Estimates, from a fitted model

The ML-estimated melting temperature of Ga2MgS2Te2 (R-3m) takes the value 1200 K.